Values estimated by a neural network for real and hypothetical materials:

formula  space group  case  method  remark  result
copper zinc aluminum telluride (CuZn2AlTe4)  No. 121  Li_Zn center  an ML model of the study of a defect (r2SCAN, against HSE06's band edges)  further charges may be stable  ΔH_f of the defect at E_F = E_VBM + E_g/2 in its most favorable growth limit -0.27 eV
Tl3AsS3  No. 160  Va_S center, in the growth that favours it most  ML-r2SCAN+rVV10 with HSE06 band edges  further charges may be stable  E_form (E_F at midgap) 0.96 eV
silver palladium platinum sulfide (Ag2PdPtS4)  No. 23  Va_Pt center, in the growth that favours it most  ML-r2SCAN+rVV10 with HSE06 band edges  further charges may be stable  E_form (E_F at midgap) 1.30 eV
BeSiN2  No. 33  Ne_i center  an ML model of the study of a defect (r2SCAN, against HSE06's band edges)  further charges may be stable  ΔH_f of the defect at E_F = E_VBM + E_g/2 in its most favorable growth limit 6.94 eV
thorium selenide (Th2Se5)  No. 60  As_Se center, in the growth that favours it most  ML-r2SCAN with HSE06 band edges  further charges may be stable  E_form (E_F at midgap) 0.47 eV
BeP2  P43212  Be vacancy, in the growth that favours it most  ML-r2SCAN with HSE06 band edges  further charges may be stable  E_form (E_F at midgap) 2.33 eV
BaZnP2O7  No. 2  Dy_Ba center, in the growth that favours it most  ML-r2SCAN with HSE06 band edges  further charges may be stable  E_form (E_F at midgap) 1.10 eV
SiO2  P42/mnm  interstitial Sn  an ML model of the study of a defect (r2SCAN, against HSE06's band edges, with one trapped carrier's self-interaction removed)  further charges may be stable  ΔH_f of the defect at E_F = E_VBM + E_g/2 in its most favorable growth limit 8.67 eV
aluminum tin oxide (Al4SnO7)  No. 31  Ga_Al center, in the growth that favours it most  ML-r2SCAN with HSE06 band edges  further charges may be stable  E_form (E_F at midgap) 0.36 eV
Sc2Si2O7  No. 14  H_i center, in the growth that favours it most  ML-r2SCAN with HSE06 band edges  further charges may be stable  E_form (E_F at midgap) 1.18 eV
Li3Zn4In2AlS10  No. 1  P_S center  an ML model of the study of a defect (r2SCAN+rVV10, against HSE06's band edges, with one trapped carrier's self-interaction removed)  further charges may be stable  ΔH_f of the defect at E_F = E_VBM + E_g/2 in its most favorable growth limit 1.26 eV
mercury beryllium selenide (Hg4BeSe5)  No. 82  Mg_Hg center, in the growth that favours it most  ML-r2SCAN+rVV10 with HSE06 band edges  further charges may be stable  E_form (E_F at midgap) 0.03 eV
SrTb2Ti2PbSe2O8  No. 1  Al_Ti center, in the growth that favours it most  ML-r2SCAN with HSE06 band edges  further charges may be stable  E_form (E_F at midgap) 0.27 eV
strontium aluminum oxide (Sr2Al2O5)  No. 46  Pb_Al center, in the growth that favours it most  ML-r2SCAN with HSE06 band edges  further charges may be stable  E_form (E_F at midgap) 0.44 eV
gallium selenide (Ga2Se3)  No. 9  Cr_Ga center, in the growth that favours it most  ML-r2SCAN with HSE06 band edges  further charges may be stable  E_form (E_F at midgap) 1.20 eV
magnesium cadmium mercury selenide (Mg4Cd9HgSe14)  No. 31  Fe_Cd center  an ML model of the study of a defect (r2SCAN+rVV10, against HSE06's band edges)  further charges may be stable  ΔH_f of the defect at E_F = E_VBM + E_g/2 in its most favorable growth limit 0.25 eV